Estimated by a model fitted to DFT

When Pt2Ge3(001) grown on HoRh(100) is calculated with estimated r²SCAN+rVV10, the work of separation (WoS) is 3.6 J m-2.
We ran estimated r²SCAN+rVV10 on HfRu(100) grown on GdNbO4(110) (remark: this method failed a lab check: work of separation) and found that its work of separation (WoS) is 2.16 J m-2.